Estimated by a model fitted to DFT

With estimated r²SCAN+rVV10, we obtain for R-3m RbHoSe2(10-14) on P-43m Cu3TaTe4(110) an interface separation energy of 0.5 J m⁻². Calculations on La(111) on a KBr(001) substrate with estimated r²SCAN+rVV10 (remark: this method failed a lab check: a work of adhesion's change between two substrates) yield a work of interfacial separation per unit area of 0.44 J m⁻². With estimated r²SCAN+rVV10, we obtain for P-3m1 Sc2C(01-11) on Pnma YF3(010) (remark: this method failed a lab check: work of separation) an interface separation energy of 0.82 J m⁻². Calculations on Pnnm OsP2(010) on I41/a CaZnF4(101) with estimated r²SCAN+rVV10 yield an interface separation energy of 0.94 J m⁻². With estimated r²SCAN+rVV10, we obtain for orthorhombic PtGe(001) on a cubic Rh$_2$P(100) substrate an interface separation energy of 3.99 J m⁻². With estimated r²SCAN+rVV10, we obtain for tetragonal AgAuF$_4$(100) on a hexagonal CuAlO$_2$(10$\bar{1}$0) substrate an interface separation energy of 1.3 J m⁻². Calculations on orthorhombic Zr$_2$Se(100) on a rhombohedral RbHoO$_2$(10$\bar{1}$4) substrate with estimated r²SCAN+rVV10 (remark: this method failed a lab check: work of separation) yield an interface separation energy of 0.88 J m⁻². With estimated r²SCAN+rVV10, we obtain for cubic LaPt$_2$(111) on a cubic YPt$_2$(111) substrate an interface separation energy of 3.81 J m⁻². Calculations on Re(0001) on a Ta-terminated Ta$_2$AlC(0001) substrate with estimated r²SCAN+rVV10 (remark: this method has passed no lab check, and failed one on pairs that react) yield a work of interfacial separation per unit area of 5.6 J m⁻². Calculations on P4/mmm TiAlN2(001) [rock salt (100)] on P21/m Ir4Si5(001) with estimated r²SCAN+rVV10 yield an interface separation energy of 2.66 J m⁻². With estimated r²SCAN+rVV10, we obtain for cubic Pd(111) on a tetragonal Pd$_4$Se(001) substrate an interface separation energy of 3.15 J m⁻². Calculations on cubic LaRu$_2$(111) on a cubic KMgF$_3$(100) substrate with estimated r²SCAN+rVV10 (remark: this method failed a lab check: work of separation) yield an interface separation energy of 0.63 J m⁻². With estimated r²SCAN+rVV10, we obtain for cubic LiGa(110) on a tetragonal BaNb$_7$O$_9$(001) substrate an interface separation energy of 1.15 J m⁻². With estimated r²SCAN+rVV10, we obtain for Fd-3m YNi2(111) on P42/mnm MoO2(101) an interface separation energy of 3.15 J m⁻². With estimated r²SCAN+rVV10, we obtain for cubic Pd$_3$Sn(100) on an orthorhombic PtF$_4$(010) substrate (remark: this method failed a lab check: work of separation) an interface separation energy of 1.6 J m⁻². With estimated r²SCAN+rVV10, we obtain for I4/mmm BaO2(110) on Fm-3m Na2Te(110) an interface separation energy of 0.33 J m⁻². Calculations on rhombohedral Bi$_2$Se$_3$(0001) on a cubic BaF$_2$(111) substrate with estimated r²SCAN+rVV10 yield an interface separation energy of 0.34 J m⁻². Calculations on tetragonal Sr$_3$Ti$_2$O$_7$(001) on a tetragonal LaCuOSe(102) substrate with estimated r²SCAN+rVV10 yield an interface separation energy of 1.02 J m⁻². Calculations on Ni(001) on a ReO$_3$(110) substrate with estimated r²SCAN+rVV10 (remark: this method has passed no lab check, and failed one on pairs that react) yield a work of interfacial separation per unit area of 1.38 J m⁻². With estimated r²SCAN+rVV10, we obtain for tetragonal W$_2$B(001) on a cubic CoSi$_2$(110) substrate an interface separation energy of 5.09 J m⁻². With estimated r²SCAN+rVV10, we obtain for cubic YNi$_2$(111) on a tetragonal BaNb$_4$O$_6$(001) substrate an interface separation energy of 2.7 J m⁻². Calculations on Fm-3m Ir(110) on R-3 CaSnF6(01-12) with estimated r²SCAN+rVV10 (remark: this method failed a lab check: work of separation) yield an interface separation energy of 0.69 J m⁻². With estimated r²SCAN+rVV10, we obtain for hexagonal Ru(10$\bar{1}$0) on an orthorhombic Pd$_3$Te$_2$(010) substrate an interface separation energy of 3.25 J m⁻². Calculations on cubic V$_3$Si(100) on a cubic CuAu$_3$(111) substrate with estimated r²SCAN+rVV10 yield an interface separation energy of 3.17 J m⁻². Calculations on I4/mmm TaNi2(001) on Pnma Nb2C(011) with estimated r²SCAN+rVV10 yield an interface separation energy of 3.86 J m⁻². With estimated r²SCAN+rVV10, we obtain for P-6m2 MoP(10-10) on I4/mmm Ba2ZnN2(001) (remark: this method failed a lab check: work of separation) an interface separation energy of 1.23 J m⁻². With estimated r²SCAN+rVV10, we obtain for orthorhombic TaNi$_3$(100) on a tetragonal CuGaSe$_2$(101) substrate (remark: this method failed a lab check: work of separation) an interface separation energy of 2.07 J m⁻². With estimated r²SCAN+rVV10, we obtain for TiAl(101) on CdF2(111) (fluorite structure) (remark: this method failed a lab check: a work of adhesion's change between two substrates) a work of interfacial separation per unit area of 1.93 J m⁻². Calculations on orthorhombic Mo$_2$C(101) on an orthorhombic W$_2$C(101) substrate with estimated r²SCAN+rVV10 yield an interface separation energy of 6.93 J m⁻². With estimated r²SCAN+rVV10, we obtain for monoclinic NbAs$_2$(001) on a trigonal MgBr$_2$(0001) substrate (remark: this method failed a lab check: work of separation) an interface separation energy of 0.33 J m⁻². Calculations on cubic RhSi(110) on an orthorhombic PtO$_2$(010) substrate with estimated r²SCAN+rVV10 (remark: this method failed a lab check: work of separation) yield an interface separation energy of 3.45 J m⁻². With estimated r²SCAN+rVV10, we obtain for cubic RbI(110) on a trigonal B$_2$O$_3$(01$\bar{1}$1) substrate an interface separation energy of 0.25 J m⁻².